Estimates, from a fitted model

# ML-estimated thermal expansion coefficient α [10⁻⁶/K]; ML-estimated θ_D [K]
B6Sn = 5.5 609
MgTi2B = 9 500
AsIrS = 6.4 391
ScPSe3 = 12 211
Zr2Na4Te3O12 = 17 331
Mo3NiZrO12 = 6.1 382
ZrAl2O5 [Cmcm] = 8 693
Zr3GeC2 [P63/mmc] = 7.5 560
Fe2N0.6383P0.0197C0.262 [P-31m] = 17 456
Cu2LaRb6B13O26 = 15 362
Fe0.12Mn2.88NiN0.87 = 13 424
Ti3HfC3Ge = 8 616
Al4SiO4 = 5.5 634
CoH3 [Pnma] = 16 641
Mg0.21Ga1.79O3 = 6.9 561
Cr2TiAlC2 = 11 670
BiLa3O6 = 13 310
Fe3Al2Ge3O12 [Ia-3d] = 5.5 605
Ga4MnCdTe8 = 10 190
Ga2Se2.17Te0.83 = 9 217
Ga13La = 18 285
MoErBrO3 = 10 280
Au2Eu3 = 23 136
Ca3Yb2Se5Br2 = 14 217